## MoSn₂CoNb₂La in P6₃/mmc, no. 194
ML-DFT-r2SCAN results
ΔEf: -0.26 eV/atom

## amorphous Si39Sb17Te30S14
ML-r2SCAN+D3 results
remark: a learned potential made the glass
estimated Eg excluding tail states: 1.32 eV

## Sc₆O₃S₄ in R3, no. 146
ML-revTPSS results
estimated band gap Eg: 0.00 eV

## CdMgSe₂ in R3̄m, no. 166
ML-DFT-r2SCAN results
optical permittivity ε_opt: 7.48

## Cd₀.₄₃₇₅Mg₀.₅₆₂₅Se₀.₆₂₅Te₀.₃₇₅/In₀.₆₂₅Al₀.₃₇₅As₀.₅₆₂₅Sb₀.₄₃₇₅ heterostructure, strained to GaSb (001)
ML-HSE06 + spin-orbit coupling results
remark: this method failed a lab check
conduction band offset (second layer relative to the first layer): -0.23 eV

## Mn₃VSc₂ in R3̄m, no. 166, (011̄5) face
ML-DFT-r2SCAN results
WF: 3.64 eV

## interface between Os and AlN(101̄0)
ML-r2SCAN with HSE06 band edges results
remark: this method failed a lab check
Ec − EF at the interface: 3.11 eV

## AlSiPOx glass (Al:Si:P = 48:33:19)
ML-r2SCAN+rVV10 results
remark: a learned potential made the glass
elastic modulus: 80 GPa

## AuIn₂Ge₆ in Amm2, no. 38
ML-DFT-r2SCAN results
estimated band gap Eg: 0.00 eV

## ZnRuNi₂C in P4/mmm, no. 123
ML-DFT-r2SCAN results
bulk elastic modulus: 229 GPa

## YAl7N8 in Cm, Mn on Y's site
ML-DFT-HSE06 results
remark: further charges may be stable
acceptor ionization energy (0/-): 2.20 eV

## Pd3Al2 in I41/a
ML-DFT-r2SCAN results
estimated band gap Eg: 0.00 eV

## Pnnm Ti2Se(010) on P63/mmc La(0001)
ML-r2SCAN+rVV10 results
remark: this method failed a lab check
interface separation energy: 2.30 J m-2

## Sb₇Te₁₀ in R32, no. 155
ML-r2SCAN, without spin-orbit coupling, over all directions results
CBM effective mass: 0.42 m₀

## K₃Si₃GeAu in I4̄, no. 82
ML-DFT-r2SCAN results
ΔEf: -0.22 eV/atom

## In₂Ti₂N in R3̄m, no. 166, (101̄4) face
an ML model of the study of adsorption in HSE06+D4 (starting from r2SCAN+rVV10's structures) results
ΔE_O* (HSE06+D4): -1.65 eV

## Ce₂AcCa₂H₁₁ in Imm2, no. 44
ML-DFT-PBEsol results
bulk resistivity at room temperature: 61 μΩ·cm

## Cu(111) contact to monolayer HfSe₂
ML-r2SCAN+rVV10 with HSE06 band edges results
remark: this method failed a lab check
Ec − EF at the interface: 0.17 eV

## crystalline Pt₃Tc/a-ZrO₂ interface, interfacial oxygen 2 nm⁻²
ML-DFT-r2SCAN results
remark: a learned potential made the glass; this method failed a lab check
effective metal work function: 5.17 eV

## KRb2Ni3Sb3S12 in P21
ML-DFT-r2SCAN results
εs: 10.6

## InAgScY in C222₁, no. 20
ML-DFT-r2SCAN results
intraband plasma frequency: 2.78 eV

## La6Cu5Te4P in P63/mmc
ML-r2SCAN+rVV10 results
estimated band gap Eg: 0.00 eV

## CdRhBa in Pnma, no. 62
ML-DFT-r2SCAN results
bulk resistivity at room temperature: 48 μΩ·cm

## W₃TaC₄ in P6̄m2, no. 187
ML-DFT-PBEsol results
bulk elastic modulus: 367 GPa

## SrK₂P₂O₇ in Ama2, no. 40
ML-DFT-r2SCAN results
εs: 7.0

## interface between ZrGa₂ and 6H-SiC(0001)
ML-DFT-r2SCAN results
γ_int: 1.91 J m-2

## Cr₂AlC(0001) on BeS(111)A, fit 2
ML-r2SCAN+rVV10 results
remark: this method failed a lab check
interface separation energy: 2.21 J m-2

## Zn₄VNb in F4̄3m, no. 216, neutral missing vanadium atom (Va_V), V-rich limit
ML-DFT-r2SCAN results
E_f: 1.86 eV

## TlAgHgSe3 in Cm
ML-r2SCAN+rVV10 results
remark: without LO-TO splitting
highest Γ-point phonon frequency: 195 cm^-1

## aluminum phosphorus titanium oxide glass (P/(Al+P+Ti) = 0.12, Ti/(Al+P+Ti) = 0.09)
ML-r2SCAN with HSE06's shift results
remark: a learned potential made the glass; this method failed a lab check
estimated Tauc gap: 4.34 eV

## C₇H₁₄ClNO₂ in P2₁/m, no. 11
ML-DFT-HSE06 results
estimated band gap Eg: 6.64 eV

## BaRbSbSe₄ in P2₁/m, no. 11
ML-r2SCAN+rVV10 results
average LTC at 300 K excluding isotope scattering, from r2SCAN Boltzmann transport calculations: 0.36 W/mK